Approximate values from a learned model for known or invented materials:

Q: What does ML-RPBE give for the (100) facet of InAuPd6 in #12?
A: The E_ads(H) from RPBE is -0.33 eV.

Task: estimate the ML-r2SCAN meta-GGA result for the (10-10) facet of Be2Pt3 in #164.
Answer: surface energy σ 2.22 J/m^2

Task: estimate the ML-r2SCAN+rVV10 result for the (10-11) surface of CsLa3Te4 in P63/mmc.
Answer: vacuum work function 2.74 eV

Task: estimate the ML-r2SCAN+U and HSE06 result for WCa4O6 in #15.
Answer: low-frequency dielectric constant 16.0

Q: What does ML-r2SCAN+rVV10 with HSE06 band edges give for lithium chloride (100) deposited on magnesium fluoride (110)?
A: The valence band discontinuity ΔE_v (positive if higher in the film) is 3.02 eV.

Q: What does ML-r2SCAN+rVV10 with HSE06 band edges give for chromium(110)/K-ended cubic perovskite-type potassium magnesium fluoride (001)?
A: The n-SBH is 4.28 eV.

Task: estimate the ML-r2SCAN meta-GGA result for the crystalline Hf3AlC4–a-Al2O3 interface, with 4.5 O/nm² at the interface (remark: a learned potential made the glass).
Answer: unrelaxed W_sep 2.83 J/m^2

Q: What does ML-DFT-LDA give for MoCu6La3S2 in #7?
A: The bulk modulus K is 105 GPa.